Estimated by a model fitted to DFT

When Ni3Ge(110) (Pm-3m) covered by bismuth ruthenate (100) (Fd-3m) is calculated with ML-predicted r²SCAN+rVV10, the work of separation is 2.45 J/m².
We ran ML-predicted r²SCAN+rVV10 on the B-ended tantalum diboride (0001)–ruthenium aluminide (110) interface (remark: this method has passed no lab check, and failed one on pairs that react) and found that its work of separation is 4.07 J/m².
When gallium oxide (100) (C2/m) covered by titanium monoboride (001) (Pnma) is calculated with ML-predicted r²SCAN+rVV10 (remark: this method failed a lab check: work of separation), the work of separation is 2.47 J/m².
We ran ML-predicted r²SCAN+rVV10 on SrHg(110) (Pm-3m) covered by PtCoO2(0001) (R-3m) and found that its work of separation is 3.86 J/m².
We ran ML-predicted r²SCAN+rVV10 on Fd-3m Co3O4(100) on P-43m Cu3TaSe4(100) and found that its work of separation is 1.28 J/m².
We ran ML-predicted r²SCAN+rVV10 on the sodium oxide (111)–AgMg(110) interface (remark: this method failed a lab check: a work of adhesion's change between two substrates) and found that its work of separation is 0.66 J/m².
We ran ML-predicted r²SCAN+rVV10 on zinc indium selenide (100) (I-4) covered by platinum monogermanide (001) (Pnma) (remark: this method failed a lab check: work of separation) and found that its work of separation is 0.82 J/m².
When silver phosphate (100) (P-43n) covered by titanium nitride (100) (Fm-3m) is calculated with ML-predicted r²SCAN+rVV10 (remark: this method failed a lab check: work of separation), the work of separation is 1.78 J/m².
When CaZnF4(001) (I41/a) covered by SmSF(001) (P4/nmm) is calculated with ML-predicted r²SCAN+rVV10, the work of separation is 1.15 J/m².
When potassium zinc fluoride (100) (Pm-3m) covered by indium monotelluride (100) (Fm-3m) is calculated with ML-predicted r²SCAN+rVV10 (remark: this method failed a lab check: work of separation), the work of separation is 0.48 J/m².
We ran ML-predicted r²SCAN+rVV10 on Pm-3m SrMg(111) on P63/mmc Tl(0001) and found that its work of separation is 1.2 J/m².
We ran ML-predicted r²SCAN+rVV10 on P6/mmm AlB2(10-12) on F-43m GaN(110) (remark: this method failed a lab check: work of separation) and found that its work of separation is 2.13 J/m².
When P4/mbm V3B2(110) on C2/m Nb2Se(001) is calculated with ML-predicted r²SCAN+rVV10, the work of separation is 3.02 J/m².
When P6/mmm BaAg5(11-21) on Pm-3m MgAg(100) is calculated with ML-predicted r²SCAN+rVV10, the work of separation is 1.82 J/m².
We ran ML-predicted r²SCAN+rVV10 on barium bromide (001) (Pnma) covered by palladium silicide (11-21) (P-62m) (remark: this method failed a lab check: work of separation) and found that its work of separation is 0.53 J/m².
We ran ML-predicted r²SCAN+rVV10 on Pnma Ni2Si(100) on Pnnm Ti2Se(100) and found that its work of separation is 3.71 J/m².
When Cu(001) on C(111) (diamond structure) is calculated with ML-predicted r²SCAN+rVV10 (remark: this method failed its lab check), the work of separation is 1.56 J/m².
When calcium magnesium nitride (10-11) (P-3m1) covered by SrZnF4(101) (I41/a) is calculated with ML-predicted r²SCAN+rVV10, the work of separation is 1.59 J/m².
We ran ML-predicted r²SCAN+rVV10 on yttrium pyrogermanate (001) (P43212) covered by magnesium ditelluride (100) (Pa-3) and found that its work of separation is 1.1 J/m².
When zinc(0001) (P63/mmc) covered by PdCu3(100) (Pm-3m) is calculated with ML-predicted r²SCAN+rVV10, the work of separation is 2.76 J/m².
When the layered boron nitride-type boron nitride (0001)–strontium(001) interface is calculated with ML-predicted r²SCAN+rVV10 (remark: this method failed its lab check), the work of separation is 0.26 J/m².
When rubidium hexachloroplatinate (111) (Fm-3m) covered by ThNi2(0001) (P6/mmm) is calculated with ML-predicted r²SCAN+rVV10 (remark: this method failed a lab check: work of separation), the work of separation is 2.33 J/m².
We ran ML-predicted r²SCAN+rVV10 on Ti2AlC(0001) (P63/mmc) covered by niobium-germanium(110) (Pm-3n) and found that its work of separation is 4.15 J/m².
We ran ML-predicted r²SCAN+rVV10 on titanium diselenide (0001) (P-3m1) covered by lead(111) (Fm-3m) and found that its work of separation is 0.68 J/m².
We ran ML-predicted r²SCAN+rVV10 on I4/mmm In(110) on P-421m AgYTe2(001) (remark: this method failed a lab check: work of separation) and found that its work of separation is 0.5 J/m².
We ran ML-predicted r²SCAN+rVV10 on rhenium(0001) (P63/mmc) covered by LuIr2(111) (Fd-3m) and found that its work of separation is 5.6 J/m².
We ran ML-predicted r²SCAN+rVV10 on Pm-3m SmRh(110) on P63/mmc TiSe(10-10) and found that its work of separation is 1.87 J/m².
We ran ML-predicted r²SCAN+rVV10 on discandium carbide (0001) (P-3m1) covered by silver(110) (Fm-3m) and found that its work of separation is 2.6 J/m².
We ran ML-predicted r²SCAN+rVV10 on barium zinc fluoride (010) (Cmc21) covered by SrP(10-10) (P-62m) and found that its work of separation is 0.94 J/m².
We ran ML-predicted r²SCAN+rVV10 on SrN2O6(100) (Pa-3) covered by Pd7Se2(001) (P21/c) (remark: this method failed a lab check: work of separation) and found that its work of separation is 0.43 J/m².
We ran ML-predicted r²SCAN+rVV10 on P63/mmc Mg(0001) on P6/mmm ThNi2(0001) and found that its work of separation is 2.86 J/m².
When TaNi3(010) (Pmmn) covered by titanium monoxide (20-1) (C2/m) is calculated with ML-predicted r²SCAN+rVV10, the work of separation is 3.4 J/m².